Machine-learning estimates, not calculations

{"formula": "hexagonal La2O3", "case": "nearest-neighbor C(O)–Ca(La) pair", "xc": "estimated HSE06", "binding energy (positive if they attract) (C_O(+2) + Ca_La(-1) → C_O–Ca_La(+1)) [eV]": 0.81}
{"formula": "hexagonal BN", "case": "nearest-neighbor Cd(B)–C(i) pair", "xc": "ML-HSE06", "remark": "shallow levels aren't counted", "transition level above valence band (+1/0) [eV]": 2.02}
{"formula": "zircon (ZrSiO4)", "case": "nearest-neighbor Be(Zr)–F(i) pair", "xc": "ML-HSE06", "remark": "shallow levels aren't counted", "transition level above valence band (-2/-3) [eV]": 3.07}
{"formula": "Ge", "case": "nearest-neighbor Ga(Ge)–Te(Ge) pair", "xc": "estimated HSE06", "binding energy (positive if they attract) (Ga_Ge(-1) + Te_Ge(+2) → Ga_Ge–Te_Ge(+1)) [eV]": 0.83}
{"formula": "4H-SiC", "case": "nearest-neighbor Ba(C)–Be(Si) pair", "xc": "surrogate HSE06", "remark": "shallow levels aren't counted", "transition level above valence band (0/-1) [eV]": 1.95}
{"formula": "2H-MoS2", "sg": "P63/mmc", "case": "Cl on S's site next to Na on Mo's site", "xc": "surrogate HSE06", "remark": "shallow levels aren't counted", "transition level above valence band (0/-1) [eV]": 0.33}
{"formula": "monoclinic HfO2", "sg": "P21/c", "case": "interstitial Cu next to interstitial Cu", "xc": "ML-estimated HSE06", "remark": "shallow levels aren't counted", "transition level below conduction band (0/-2) [eV]": 0.56}
{"formula": "cubic diamond (C)", "case": "nearest-neighbor Be(C)–Na(i) pair", "xc": "ML-predicted HSE06", "remark": "shallow levels aren't counted", "transition level below conduction band (+1/0) [eV]": 4.74}
{"formula": "β-Ga2O3", "sg": "C2/m, #12", "case": "nearest-neighbor As(Ga)–Ga(i) pair", "xc": "ML-predicted HSE06", "binding energy (positive if they attract) (between neutral defects) [eV]": 1.04}
{"formula": "wurtzite AlN", "sg": "P63mc", "case": "Sr on Al's site next to Zn on Al's site", "xc": "ML-predicted HSE06", "binding energy (positive if they attract) (Sr_Al(0) + Zn_Al(0) → Sr_Al–Zn_Al(0)) [eV]": 0.69}
{"formula": "orthorhombic YF3", "sg": "Pnma, #62", "case": "Be(i) diffusion, q = +2", "xc": "ML-estimated r2SCAN", "migration barrier [eV]": 0.86}
{"formula": "alpha-quartz GeO2", "case": "substitutional arsenic on the oxygen site neighboring the vanadium interstitial", "xc": "ML-estimated HSE06", "remark": "shallow levels aren't counted", "transition level above valence band (0/-1) [eV]": 5.33}
{"formula": "baddeleyite (ZrO2)", "case": "nearest-neighbor Hf(Zr)–S(O) pair", "xc": "ML-predicted HSE06", "remark": "shallow levels aren't counted", "transition level above valence band (+4/+2) [eV]": 1.41}
{"formula": "ordered crystalline InGaZnO4", "sg": "P2/m, #10", "case": "As(i) diffusion, q = +1", "xc": "ML-r2SCAN", "migration barrier [eV]": 0.82}
{"formula": "HfSiO4", "sg": "I41/amd", "case": "B on Si's site next to In on Si's site", "xc": "ML-estimated HSE06", "remark": "shallow levels aren't counted", "transition level above valence band (-1/-2) [eV]": 1.77}
{"formula": "ZnTe", "sg": "F-43m", "case": "W migration by the interstitial mechanism, zinc-blende, charge +3", "xc": "ML-r2SCAN", "migration barrier [eV]": 1.43}
{"formula": "HfZrO4", "sg": "Pc", "case": "Ti on Zr's site next to interstitial Cr, an ordered alloy", "xc": "ML-HSE06", "remark": "shallow levels aren't counted", "transition level below conduction band (-1/-2) [eV]": 0.64}
{"formula": "alpha-quartz SiO2", "case": "nearest-neighbor V(Si)–H(i) pair", "xc": "estimated HSE06", "binding energy (positive if they attract) (v_Si(0) + H_i(+1) → v_Si–H_i(+1)) [eV]": 1.47}
{"formula": "2H-WSe2", "case": "nearest-neighbor B(W)–I(Se) pair", "xc": "surrogate HSE06", "binding energy (positive if they attract) (Fermi level at the conduction band's bottom) [eV]": 1.55}
{"formula": "zinc blende SiGe", "sg": "F-43m, #216", "case": "nearest-neighbor P(Ge)–Co(i) pair, an ordered alloy", "xc": "estimated HSE06", "binding energy (positive if they attract) (P_Ge(+1) + Co_i(0) → P_Ge–Co_i(+1)) [eV]": 0.08}
{"formula": "Si", "case": "nearest-neighbor Ag(Si)–Mn(Si) pair", "xc": "surrogate HSE06", "remark": "shallow levels aren't counted", "transition level above valence band (+1/0) [eV]": 0.15}
{"formula": "corundum (Al2O3)", "case": "nearest-neighbor Mg(Al)–Sc(Al) pair", "xc": "estimated HSE06", "remark": "shallow levels aren't counted", "transition level above valence band (0/-1) [eV]": 0.89}
{"formula": "ordered zinc blende InGaAs2", "sg": "P-4m2, #115", "case": "H(i) diffusion, q = -1", "xc": "ML-r2SCAN", "migration barrier [eV]": 0.73}
{"formula": "cubic BAs", "sg": "F-43m", "case": "N on As's site next to Y on B's site", "xc": "ML-predicted HSE06", "binding energy (positive if they attract) (between neutral defects) [eV]": 1.35}
{"formula": "GaN (gallium nitride)", "case": "nearest-neighbor Y(Ga)–Li(i) pair", "xc": "estimated HSE06", "binding energy (positive if they attract) (Y_Ga(0) + Li_i(+1) → Y_Ga–Li_i(+1)) [eV]": 0.11}
{"formula": "bixbyite In2O3", "sg": "Ia-3", "case": "Sc on In's site next to Se on O's site", "xc": "ML-HSE06", "remark": "shallow levels aren't counted", "transition level above valence band (+6/+4) [eV]": 0.5}
{"formula": "anatase TiO2", "sg": "I4_1/amd, #141", "case": "Fe(i) diffusion, q = +2", "xc": "estimated r2SCAN", "migration barrier [eV]": 0.81}
{"formula": "β-Si3N4", "case": "nearest-neighbor As(Si)–O(N) pair", "xc": "estimated HSE06", "binding energy (positive if they attract) (As_Si(+1) + O_N(+1) → As_Si–O_N(+2)) [eV]": -1.1}
{"formula": "bixbyite Y2O3", "sg": "Ia-3, #206", "case": "vacancy-mediated sulfur diffusion on the oxygen sublattice, q = +2", "xc": "ML-estimated r2SCAN", "migration barrier [eV]": 1.87}